Rough figures, taken from calculations and perturbed at random

Q: What does approximate hybrid DFT (HSE06) give for an O–C defect pair (O(i)–C(Al)) in alpha-Al2O3?
A: The (1+/1-) CTL above the VBM is 3.39 eV.

Q: What does approximate hybrid DFT (HSE06) give for C on Si's site next to interstitial F in alpha-quartz SiO2 (P3221) (remark: C_Si–F_i(0) can rearrange into a lower defect; C_Si–F_i can rearrange into a lower defect)?
A: The (0/2-) CTL above the VBM is 6.12 eV.

Q: What does approximate hybrid DFT (HSE06) give for Y substituting for Hf in HfZrO4 (Pc) (ordered alloy structure) (remark: the host may rearrange around Y_Hf(+1))?
A: The (1+/0) CTL above the VBM is 0.61 eV.

Q: What does approximate hybrid DFT (HSE06) give for N on O's site next to a vacancy of Y in cubic Y2O3 (Ia-3)?
A: The (4+/2+) CTL above the VBM is 0.96 eV.

Task: estimate the approximate hybrid DFT (HSE06) result for a Te–Te defect pair (Te(As)–Te(As)) in zincblende AlAs (remark: the host may rearrange around Te_As–Te_As(0)).
Answer: (2+/0) CTL above the VBM 1.8 eV

Q: What does approximate hybrid DFT (HSE06) give for a P–Ag defect pair (P(Te)–Ag(Cd)) in zincblende CdTe (F-43m) (remark: the host may rearrange around Ag_Cd–P_Te(0))?
A: The (0/1-) CTL above the VBM is 0.06 eV.

Task: estimate the approximate hybrid DFT (HSE06) result for As on C's site next to Be on C's site in C (Fd-3m).
Answer: (0/1-) CTL above the VBM 1.94 eV

Task: estimate the approximate hybrid DFT (HSE06) result for an oxygen–copper divacancy (V(O)–V(Cu)) in cuprite (Cu2O).
Answer: (0/1-) CTL above the VBM 0.17 eV

Q: What does approximate hybrid DFT (HSE06) give for a N–Ge defect pair (N(i)–Ge(Si)) in c-Si?
A: The (0/1-) CTL above the VBM is 0.86 eV.

Q: What does approximate hybrid DFT (HSE06) give for a N–N defect pair (N(B)–N(B)) in h-BN?
A: The (2+/1+) CTL above the VBM is 0.71 eV.

Task: estimate the approximate hybrid DFT (HSE06) result for an O–Cl defect pair (O(S)–Cl(S)) in 2H-WS2 (P63/mmc) (remark: at or just beyond a band edge in HSE06).
Answer: (0/1-) CTL above the VBM 1.32 eV

Q: What does approximate hybrid DFT (HSE06) give for Li substituting for Ga in beta-Ga2O3 (C2/m)?
A: The (1-/2-) CTL above the VBM is 1.7 eV.

Task: estimate the approximate hybrid DFT (HSE06) result for Fe on Ga's site next to Li on Ga's site in wurtzite GaN (P63mc).
Answer: (1-/2-) CTL above the VBM 1.62 eV

Task: estimate the approximate hybrid DFT (HSE06) result for a Ti–Ca defect pair (Ti(Hf)–Ca(Hf)) in monoclinic HfO2 (P21/c).
Answer: (2-/3-) CTL above the VBM 5.03 eV

Task: estimate the approximate hybrid DFT (HSE06) result for an Y–N defect pair (Y(Zr)–N(O)) in monoclinic ZrO2.
Answer: (1+/2-) CTL above the VBM 2.57 eV

Q: What does approximate hybrid DFT (HSE06) give for a vacancy of Ge next to a vacancy of Si in zinc-blende SiGe (F-43m) (an ordered alloy) (remark: v_Ge–v_Si(0) can rearrange into a lower defect; v_Ge–v_Si can rearrange into a lower defect)?
A: The (1+/0) CTL above the VBM is 0.13 eV.